# Neural-network predictions for possibly hypothetical materials (not simulated directly)

ML-r²SCAN+rVV10 gives the CuKSe (112̄4) surface [#194] an ionization potential (IP) of 3.3 eV.